interface of β-Ga0.75Al1.25O3 with β-Ga1.5Al0.5O3, strained to β-V2O3 (−201)
functional: an ML model of a dielectric-dependent hybrid+SOC
remark: this method failed a lab check
valence band offset ΔE_v (positive if lower in β-Al0.5Ga1.5O3): -0.23 eV